crystal  symmetry  functional  surface energy [J/m^2]
(001)-oriented Ca2Cr2RbO2 surface  #139  ML-r²SCAN  0.10